1. amorphous Al₂O₃ covered by Be₃Ga: ML-r²SCAN (remark: a learned potential made the glass) unrelaxed work of adhesion 2.20 J/m^2
2. Ca₂GeO₄ [Pnma, No. 62], migration of the calcium interstitial, ion charge: 2, path: the easiest: ML-HSE06 on a learned potential's paths E_mig 0.53 eV
3. Ca₂In on a Si(111) substrate: ML-r²SCAN interface energy E_int 0.11 J/m^2
4. Ti₂Ni₂K₂O₇ [P3̄1m, No. 162]: ML-r²SCAN+U bulk modulus K 113 GPa
5. AlInCu₂Te₄ [I4̄, No. 82], vanadium dopant on an indium site: an ML model of the study of a defect (r²SCAN+rVV10, against HSE06's band edges) (remark: further charges may be stable) E_form (mid-gap Fermi level, growth conditions favoring the defect) 0.72 eV
6. MgS₀.₁₈₇₅Se₀.₈₁₂₅/In₀.₁₂₅Al₀.₈₇₅Sb heterostructure on GaP(001): ML-HSE06 + spin-orbit coupling (remark: this method failed a lab check) CBO (In₀.₁₂₅Al₀.₈₇₅Sb − MgS₀.₁₈₇₅Se₀.₈₁₂₅) -0.27 eV
7. CsSbTeSe₆ [Ccce, No. 68], temperature: 300 K: ML-r²SCAN κ_lat without phonon-isotope scattering 0.49 W/(m·K)
8. non-crystalline La₄₆Si₈Te₄₆: ML-r²SCAN+rVV10 (remark: a learned potential made the glass) E_form -1.33 eV/atom
9. ZnCaAsH [P4/nmm, No. 129]: ML-HSE06+D3 predicted E_gap 1.49 eV
10. C20H32V2Cl6O6P2 [P-1]: ML-r²SCAN+rVV10 mh 32.1 m₀
11. InAs0.875Sb0.125/In0.1875Al0.6875Ga0.125As0.125Sb0.875 on GaSb(110): ML-HSE06 + spin-orbit coupling (remark: this method failed a lab check) CBO (In₀.₁₈₇₅Al₀.₆₈₇₅Ga₀.₁₂₅As₀.₁₂₅Sb₀.₈₇₅ − InAs₀.₈₇₅Sb₀.₁₂₅) 1.37 eV
12. a-Ta₃₉Ge₃₄Al₁₃Ti₁₄: ML-r²SCAN (remark: a learned potential made the glass; the modulus is about 15% above a fully relaxed glass's) Young's modulus of elasticity 144 GPa
13. Fe₂VP₄ [Immm, No. 71], (001) surface: ML-r²SCAN work function φ 5.02 eV
14. non-crystalline Si₀.₅₁Y₀.₄₂Al₀.₀₇O₁.₃₈₈N₀.₂₄₅: ML-r²SCAN with HSE06's shift (remark: a learned potential made the glass; this method failed a lab check) predicted Tauc optical gap 5.21 eV
15. non-crystalline Sc₀.₄₃Y₀.₄₁Te₀.₁₆O₁.₁₄₉N₀.₂₈₇: ML-HSE06 (remark: a learned potential made the glass) predicted bandgap with tail states 3.52 eV
16. amorphous Zr38Ta32La30 oxide: ML-r²SCAN+rVV10 (remark: a learned potential made the glass) E_form -3.53 eV/atom
17. non-crystalline Sb₂₈Ga₁₆S₅₆: ML-r²SCAN+D3 (remark: a learned potential made the glass) predicted band gap excluding tail states 1.68 eV
18. Ti₂GaNaO₆ [P3̄1m, No. 162]: ML-r²SCAN high-frequency dielectric constant 3.97
19. non-crystalline 38.7K₂O–29.4Nb₂O₅–31.9TiO₂ (mol%): ML-r²SCAN (remark: a learned potential made the glass) static relative permittivity 13.5
20. ordered SrSe₀.₈S₀.₂ [I4/mmm, No. 139]: ML-r²SCAN+rVV10 mh 0.85 m₀
21. Be in an hcp Co matrix (T = 550 K): ML-r²SCAN ΔG_seg (bulk → GB) -0.28 eV
22. Bi₃LiO₄I₂ [Amm2, No. 38]: ML-HSE06 predicted E_gap 2.68 eV
23. CuPd(110) on HfSi2(101) (C49 structure): ML-r²SCAN+rVV10 (remark: this method failed a lab check) interfacial work of separation 3.62 J/m^2
24. InZn₅Cu₆ [Cmmm, No. 65], (130) surface: ML-r²SCAN work function φ 4.46 eV
25. AuCa₂As [Fm3̄m, No. 225]: ML-r²SCAN+rVV10 E_form -1.07 eV/atom
26. non-crystalline Si₀.₆₃Mg₀.₃₇O₁.₃₅₃N₀.₁₈₅: ML-r²SCAN with HSE06's shift (remark: a learned potential made the glass; this method failed a lab check) predicted Tauc optical gap 5.73 eV
27. Zn₃Ni [I4mm, No. 107]: ML-r²SCAN E_form -0.16 eV/atom
28. Al₃Sc(111)/YTaO₄(010) (M′-fergusonite structure) stack: ML-r²SCAN+rVV10 with HSE06 band edges Schottky barrier height for electrons 0.84 eV
29. InAsPb₃S₃O₃ [P1̄, No. 2]: ML-HSE06 with spin-orbit coupling where it matters, over all directions electron band mass 0.44 m₀
30. Fe(110)/Si₃N₄(0001) (α-silicon nitride structure) stack: ML-r²SCAN+rVV10 with HSE06 band edges Schottky barrier height for electrons 3.73 eV
31. W(110)/LaInO₃(100) (orthorhombic perovskite structure) stack: ML-r²SCAN+rVV10 (remark: this method failed a lab check) interfacial work of separation 2.78 J/m^2
32. non-crystalline 48Ta₂O₅–40Sc₂O₃–12La₂O₃ (mol%): ML-r²SCAN (remark: a learned potential made the glass) E_form -3.21 eV/atom